Formula & Space group & System & Theory & Remark & Result \\
\hline
hexagonal Ba₃(GaO₃)As & P6₃/mmc, hexagonal & O-on-As antisite defect (O_As) & ML-r2SCAN with HSE06 band edges & further charges may be stable & (+/0) defect level above the top of the valence band 1.10 eV \\
C16H22O10Ti2 & C2/c & - & ML-r2SCAN+rVV10 & - & enthalpy of formation -0.67 eV/atom \\
Hf5Co6Al & Immm & - & ML-r2SCAN & - & unscreened plasma frequency 3.18 eV \\
InAlAs₂(001) covered by ZrNi₂Si₂ & - & - & ML-r2SCAN with HSE06 band edges & this method failed a lab check & barrier height ΦBn 0.62 eV \\
Sc2IrSb3 & P21/m & (10-1) surface & ML-r2SCAN & - & surface energy per unit area 0.56 J/m^2 \\
Y5Sm3O12 & P212121 & - & ML-HSE06 & 4f levels left out & predicted energy band gap 5.67 eV \\
rhombohedral Tl₃TaSe₃S & R3m, rhombohedral & - & ML-r2SCAN+rVV10 & - & enthalpy of formation -0.71 eV/atom \\
AlP(001) covered by ScNi & - & - & ML-r2SCAN with HSE06 band edges & this method failed a lab check & barrier height ΦBn 0.32 eV \\
orthorhombic Si₃CO₄ & Cmcm, orthorhombic & - & ML-r2SCAN & without LO-TO splitting & ω_max(Γ) 1191 1/cm \\
triclinic SrS₂O₂(PO₄)₂ & P1, triclinic & - & ML-r2SCAN+U & - & effective hole mass 7.2 m_e \\
cubic ScZn₃ & Pm3̄m, cubic & - & ML-BEEF-vdW & - & enthalpy of formation -0.32 eV/atom \\
triclinic Bi₄Pa₂O₁₁(101) slab & P1̄, triclinic & from the bulk band edges & ML-r2SCAN & - & valence band maximum below the vacuum level 5.66 eV \\
LiY(CO3)2 & C2/c & - & ML-r2SCAN & - & electronic contribution to the dielectric constant 2.84 \\
tetragonal FrBS₂O₈ & P4/ncc, tetragonal & - & ML-r2SCAN & - & CBM effective mass 0.53 m_e \\
orthorhombic Sr₂Ta₂O₇(010)/monoclinic NiWO₄(010) heterojunction & - & - & ML-r2SCAN+rVV10 with HSE06 band edges & - & valence band discontinuity ΔEv (positive if higher in the film) -0.69 eV \\
film of crystalline ScTa on a-HfO₂ & - & - & ML-r2SCAN & a learned potential made the glass & rigid work of separation 4.11 J/m^2 \\
a-B₀.₉Nb₀.₁O₁.₆/single-layer MoSe₂ interface & - & - & ML-r2SCAN with hybrid band edges & a learned potential made the glass; this method failed a lab check & conduction band offset (insulator relative to the semiconductor) 1.60 eV \\
monoclinic B₄O₅ & P2₁/c, monoclinic & - & ML-r2SCAN & - & predicted energy band gap 4.43 eV \\
Ca2AuAs & C222 & Ge on As's site, in the growth that favours it most & ML-r2SCAN with HSE06 band edges & further charges may be stable & formation energy for EF in the middle of the band gap 0.46 eV \\
tetragonal CoF₂ & P4₂/nmc, tetragonal & - & ML-r2SCAN+U and HSE06 & - & electronic contribution to the dielectric constant 2.45 \\
monoclinic As₃AlN₄ & Cm, monoclinic & - & ML-r2SCAN & - & αV/3 at 300 K 5.5 ppm/K \\
In0.4375Ga0.5625As0.1875P0.8125/Al0.75Ga0.25As0.375P0.625 on In0.5625Ga0.4375P(110) & - & - & ML-HSE06 + spin-orbit coupling & this method failed a lab check & conduction band discontinuity ΔEc (positive if higher in the second layer) 0.03 eV \\
P63/mmc Ru(10-10) on F-43m AlAs(110) & - & - & ML-r2SCAN+rVV10 with HSE06 band edges & this method failed a lab check & barrier height ΦBn 0.75 eV \\
monoclinic V₂LiS₃ & Pm, monoclinic & - & ML-r2SCAN+rVV10 & - & rigidity modulus 50 GPa \\